Within ML-r2SCAN meta-GGA, Li2VCo24Ni7Au3 (P4/mmm, No. 123) is found to have a magnetic moment of 1.265 μ_B/atom.
Mg4PtF12 (P2_12_12, No. 18) was studied in ML-r²SCAN shifted to the HSE06 gap, where its lowest photon energy with direct absorption coefficient α_dir ≥ 1 μm⁻¹ equals 5.15 eV.